Estimates, from a fitted model

material=SnPO3, property=ML-estimated thermal conductivity, value=3.84 W/m·K
We study BaCe2As2O9, whose ML-estimated total thermal conductivity is 0.53 W/mK.